The following values are all machine-learning estimates of the named functional's results, rather than calculations or measurements. Some random noise has been added.

Result for platinum at an interstitial site attached to the vacancy-centred Al3V cluster in elemental silicon, ML-predicted HSE06 hybrid DFT level, incremental binding energy (separate cluster and interstitial minus the combined complex, all neutral): 3.73 eV.
The value we adopt for the ML-predicted HSE06 hybrid DFT E_bind for neutral defects (positive if bound) of Cu on Si's site next to Ge on Si's site in diamond cubic Si (Fd-3m) is -0.18 eV.
According to ML-predicted HSE06 hybrid DFT, the interstitial detachment energy (cost of moving the added interstitial far from the cluster, all species neutral) for the SnV cluster in diamond cubic Si (Fd-3m) after capturing one silver atom in an interstitial position equals about 3.5 eV.
When B_{Si}–Ru_{Si} in diamond cubic Si is treated with ML-predicted HSE06 hybrid DFT, the pairing energy for neutral defects (energy cost of separating the pair) is 0.5 eV.
The ML-predicted HSE06 hybrid DFT functional places the association energy for neutral pair from neutral constituents (positive means attraction) for the (Cr_Si + Fe_Si) complex in zinc-blende Si₀.₅Ge₀.₅ (ordered alloy) at 0.3 eV.
Checked the ML-predicted HSE06 hybrid DFT association energy (neutral pair from neutral constituents, > 0 is attractive) for the complex formed by Bi on a lattice site and Mo on a lattice site (Bi_Ge–Mo_Ge) in diamond-cubic germanium and got 1.3 eV.
The ML-predicted HSE06 hybrid DFT result for the total complex binding energy (summed formation energies of the neutral constituents minus that of the neutral cluster) of the vacancy-centred BC3V cluster in diamond cubic Si (Fd-3m) is 2.33 eV.
Based on ML-predicted HSE06 hybrid DFT, the Eb (positive means attraction) for neutral pair from neutral constituents for the F–Se complex (F_i–Se_Ge) in zinc-blende Si0.5Ge0.5 (compositionally ordered alloy) is estimated at 1.60 eV.
Within the ML-predicted HSE06 hybrid DFT approximation, the attachment energy (one extra neutral interstitial joining a neutral cluster, positive if bound) for the complex formed when the O_i defect joins a vacant site bordered by four Al in substitutional positions in Ge takes the value 4.84 eV.
The ML-predicted HSE06 hybrid DFT prediction for the binding energy of the complex (energy cost of separating the pair) for neutral defects of the sodium–zinc complex (Na_i–Zn_i) in Si-I is 1.5 eV.
With the ML-predicted HSE06 hybrid DFT functional, the binding energy of the complex for neutral defects (isolated defects minus complex) for Nb in an interstitial position next to a B substitutional on Si in zinc-blende SiGe (ordered alloy) works out to 1.74 eV.
Q: What is the ML-predicted HSE06 hybrid DFT interstitial-to-cluster binding energy for an interstitial tungsten atom trapped by the As4V complex in germanium (remark: all defects neutral)? A: about 1.7 eV.
System: an extra hafnium atom between lattice sites held at the dopant-decorated vacancy Ga2V in elemental silicon-I; functional: ML-predicted HSE06 hybrid DFT; interstitial binding energy (relative to the existing neutral cluster and a distant neutral interstitial, positive if bound): 3.0 eV.
